Neural-network predictions for materials that may not exist (not first-principles results)

1. amorphous hafnium-germanium-antimony-sulfur (31 at.% Hf, 41 at.% Ge, 13 at.% Sb and 15 at.% S): ML-r2SCAN+rVV10 (remark: a learned potential made the glass) density 8.37 g/cm^3
2. amorphous Ga70Ir19Ca11: ML-DFT-r2SCAN (remark: a learned potential made the glass) density 7.81 g/cm^3
3. amorphous arsenic-antimony-selenium (42 at.% As, 4 at.% Sb and 54 at.% Se): ML-r2SCAN+rVV10 (remark: a learned potential made the glass) density 4.52 g/cm^3
4. a-Y43.6O38.3N18: ML-r2SCAN+rVV10 (remark: a learned potential made the glass) density 5.01 g/cm^3
5. a-Si20.3Zr10.5B3O66.2: ML-r2SCAN+rVV10 (remark: a learned potential made the glass) density 3.09 g/cm^3
6. amorphous W83Co17: ML-DFT-r2SCAN (remark: a learned potential made the glass) density 16.65 g/cm^3
7. amorphous cobalt-barium-tantalum alloy (63 at.% Co, 20 at.% Ba and 17 at.% Ta): ML-DFT-r2SCAN (remark: a learned potential made the glass) density 8.07 g/cm^3
8. a-Te29.3Ti4O66.7: ML-r2SCAN+rVV10 (remark: a learned potential made the glass) density 5.42 g/cm^3